Values estimated by a neural network for real and hypothetical materials:

1. interface of Ga0.1875In0.8125As with CdSe0.375S0.625, coherently strained to (110)-oriented GaSb: ML-HSE06 with spin–orbit coupling (remark: this method failed a lab check) barrier height for holes going from the first layer to the second layer 1.07 eV
2. Al4O3(AsO4)2 (space group R32): ML-r2SCAN+D4 bulk modulus B_0 115 GPa